Machine-learning estimates, not calculations

With ML-predicted HSE, we obtain for a H–Ga defect pair (H$_\text{i}$–Ga$_\text{Ge}$) in zinc-blende GeSi (compositionally ordered alloy) (remark: shallow levels aren't counted) a transition level below conduction band (0/-2) of 0.06 eV.
Calculations on a N–Fe defect pair (N$_\text{i}$–Fe$_\text{i}$) in Ge with ML-predicted HSE (remark: shallow levels aren't counted) yield a transition level below conduction band (+1/0) of 0.39 eV.
Calculations on a Si–Mn defect pair (Si$_\text{Hf}$–Mn$_\text{Hf}$) in monoclinic HfO$_{2}$ with surrogate HSE (remark: shallow levels aren't counted) yield a transition level below conduction band (+2/+1) of 5.07 eV.
With ML-predicted HSE, we obtain for a Li–Ag defect pair (Li$_\text{Zr}$–Ag$_\text{Zr}$) in monoclinic O$_{2}$Zr in #14 (remark: shallow levels aren't counted) a transition level below conduction band (-2/-3) of 3.3 eV.
Calculations on a Li–Y defect pair (Li$_\text{i}$–Y$_\text{Ca}$) in fluorite CaF$_{2}$ with estimated HSE (remark: shallow levels aren't counted) yield a transition level below conduction band (+2/0) of 1.44 eV.
Calculations on Mg on Mo's site next to interstitial Li in 2H-MoS2 in P63/mmc with ML-HSE (remark: shallow levels aren't counted) yield a transition level below conduction band (0/-1) of 1.32 eV.
With ML-estimated HSE, we obtain for a Ba–B defect pair (Ba$_\text{Si}$–B$_\text{Si}$) in Si (remark: shallow levels aren't counted) a transition level below conduction band (+1/0) of 0.67 eV.
Calculations on interstitial H next to interstitial K in C in Fd-3m with ML-estimated HSE (remark: shallow levels aren't counted) yield a transition level below conduction band (+1/0) of 2.96 eV.